# Neural-network predictions for possibly hypothetical materials (not first-principles results)

| Compound | Symmetry | Functional | Bulk resistivity at room temperature [uOhm cm] |
|---|---|---|---|
| CaTi4Al8 | I4/mmm | ML-GGA-PBEsol | 40 |
| tetragonal V-W compound VW₇ | P4/mmm, tetragonal | ML-PBEsol + spin-orbit coupling | 6 |
| monoclinic Ba-Cu-In compound Ba₈CuIn₂ | C2/m, monoclinic | ML-GGA-PBEsol | 192 |
| tetragonal AuPt₂Ag₈Ga₅Ca₂ | P4̄2m, tetragonal | ML-r²SCAN | 19 |
| monoclinic La-Ni-Pt compound La₄Ni₃Pt | C2, monoclinic | ML-r²SCAN | 74 |
| trigonal Sr-Rh-Pt compound Sr₆RhPt₂ | P3̄1m, trigonal | ML-r²SCAN | 30 |
| tetragonal strontium tin phosphide (SrSnP) | P4/nmm, tetragonal | ML-r²SCAN | 45 |
| YAu2Ga2 | P1 | ML-PBEsol + spin-orbit coupling | 35 |
| rhombohedral cobalt tantalum nitride (CoTaN₂) | R3̄m, rhombohedral | ML-r²SCAN | 55 |
| monoclinic scandium palladium silicide (Sc₂Pd₂Si) | C2/c, monoclinic | ML-r²SCAN | 64 |
| Zr2PbC | P63/mmc | ML-PBEsol + spin-orbit coupling | 17 |
| monoclinic indium carbide (InC₂) | P2₁/m, monoclinic | ML-r²SCAN | 14 |
| hexagonal Bi₁₅Ag₃MgLa₅Te₁₄ | P6̄m2, hexagonal | ML-r²SCAN | 115 |
| Ca6Mg3Zn12TcPt17 | C2 | ML-r²SCAN | 34 |
| trigonal Pd₂Sb₃Se | P3̄m1, trigonal | ML-r²SCAN | 33 |
| orthorhombic titanium gallium boride (Ti₄GaB₂) | Cmcm, orthorhombic | ML-r²SCAN | 40 |
| orthorhombic rhodium selenide (Rh₂Se) | Pnnm, orthorhombic | ML-GGA-PBEsol | 45 |
| monoclinic europium uranium oxide (Eu₃U₂O₁₀) | C2/m, monoclinic | ML-r²SCAN | 91 |
| tetragonal Ta-W-Mn compound Ta₃WMn₂ | P4/mmm, tetragonal | ML-GGA-PBEsol | 10 |
| tetragonal Ca-Co-In compound CaCoIn₅ | P4/mmm, tetragonal | ML-r²SCAN | 16 |
| cubic Li-Co-Pd-Rh compound LiCo₂Pd₄Rh | Fm3̄m, cubic | ML-r²SCAN | 9 |
| orthorhombic Zr-Ir-Sn compound Zr₂Ir₅Sn | Pbam, orthorhombic | ML-r²SCAN | 40 |
| monoclinic Nb₄PoTe₄S | P2₁/m, monoclinic | ML-r²SCAN | 199 |
| orthorhombic hafnium gallium carbide (Hf₃GaC) | Cmcm, orthorhombic | ML-r²SCAN | 34 |
| orthorhombic Lu₃GeS₂ | Immm, orthorhombic | ML-r²SCAN | 18 |
| trigonal Re₃Ga₃TmLiSi | P31m, trigonal | ML-r²SCAN | 62 |
| Zr2Co3Ge | R-3m | ML-r²SCAN | 33 |
| EuCa3 | Pm-3m | ML-GGA-PBEsol | 27 |
| trigonal titanium tin nitride (Ti₂Sn₂N) | P3̄m1, trigonal | ML-GGA-PBEsol | 19 |
| orthorhombic titanium palladium phosphide (TiPdP) | Pnma, orthorhombic | ML-r²SCAN | 123 |
| monoclinic Ti-V-Ag-Ir compound Ti₂V₃AgIr₅ | C2/m, monoclinic | ML-PBEsol + spin-orbit coupling | 53 |
| TbPd2SnB | P4mm | ML-r²SCAN | 23 |